Neural-network predictions for known or invented materials:

| Formula | Symmetry | Case | Theory | γ_surf [J m-2] |
|---|---|---|---|---|
| Zr8VSi8Rh3 | P2/m | (001) facet | ML-DFT (r2SCAN) | 1.9 |
| GaHf4N3 | P63/mmc | (10-11) surface | ML-DFT (LDA) | 2.3 |
| MgHg3Te2Se2O7 | P-1 | (010) facet | ML-r2SCAN+rVV10 | 0.4 |
| Sr2Mg3S5 | Pmn21 | (110) surface | ML-r2SCAN+rVV10 | 0.8 |
| TmPdSb | Pnma | (001) facet | ML-r2SCAN+rVV10 | 1.4 |
| Ca3Ti | Cmme | (001) facet | ML-DFT (r2SCAN) | 0.5 |
| Nb2N | P-3m1 | (01-12) surface | ML-DFT (r2SCAN) | 2.4 |
| Fe3Co4Ga | P4/mmm | (112) surface | ML-DFT (r2SCAN) | 2.5 |
| FeIr4Mn2ZnB4 | Pm | (100) facet | ML-DFT (r2SCAN) | 2.0 |
| NaTcH2Cl8 | C2/m | (11-1) surface | ML-r2SCAN+rVV10 | 0.2 |
| La2Co4Ge3As | P4mm | (110) facet | ML-DFT-PBEsol | 1.3 |
| RhW3 | Fm-3m | (100) surface | ML-DFT (r2SCAN) | 3.2 |
| Sr2AuZn2 | C2/m | (51-1) facet | ML-DFT (r2SCAN) | 0.6 |
| cadmium titanate | R-3c | (01-12) facet | ML-DFT (r2SCAN) | 1.1 |
| La2PtAs | Cmcm | (010) facet | ML-r2SCAN+rVV10 | 0.8 |
| Gd3AlO6 | P-1 | (1-10) facet | ML-DFT (r2SCAN) | 1.0 |
| Ti3Pt3Bi4 | I-43d | (110) facet | ML-r2SCAN+rVV10 | 1.0 |
| LiInSiTe4 | I222 | (010) facet | ML-DFT (r2SCAN) | 0.2 |
| Ti2Al5Ge5 | Cmcm | (010) surface | ML-DFT-PBEsol | 1.0 |
| N2Br7B7P2ICl | P21/c | (110) facet | ML-DFT (r2SCAN) | 0.0 |
| Sr3CaLa4InSi9 | C2 | (22-1) facet | ML-DFT (r2SCAN) | 0.8 |
| PbGa2S4 | Fddd | (101) facet | ML-r2SCAN+rVV10 | 0.4 |
| SiGe3O8 | Immm | (103) facet | ML-DFT (r2SCAN) | 1.3 |
| Ti3Rh3Ga2 | R3m | (21-31) surface | ML-DFT (r2SCAN) | 2.1 |
| Sr3HfZr2Se6 | C2/m | (100) facet | ML-DFT (r2SCAN) | 0.4 |
| La8As6SiTeO32 | P1 | (100) facet | ML-DFT (r2SCAN) | 0.7 |
| LiGa3Si2Mo6 | Pmm2 | (010) facet | ML-DFT-PBEsol | 2.0 |
| SbSn4PS4 | I4/m | (001) facet | ML-DFT (r2SCAN) | 0.2 |
| zirconium monogermanide | Cmcm | (110) facet | ML-DFT (r2SCAN) | 1.6 |
| PtAuAl | R-3m | (01-12) facet | ML-DFT (r2SCAN) | 1.2 |
| Li4CdPb3S6 | Pm | (001) facet | ML-r2SCAN+rVV10 | 0.4 |
| ScZrRuCu | F-43m | (110) facet | ML-DFT (r2SCAN) | 1.7 |